Compound & Space group & Case & Theory & Result \\
\hline
F6 Ga1 In1 & R-3, #148 & (11-20) facet, from the bulk band edges & ML-hybrid DFT (HSE06) & E$_{vac}$ − E$_{VBM}$ 12.06 eV \\
I4/mmm Ba2ZrO4(001) on R3m GeTe(11-20) & - & - & ML-r2SCAN+rVV10 with HSE06 band edges & valence band step from GeTe to Ba$_{2}$ZrO$_{4}$ -2.08 eV \\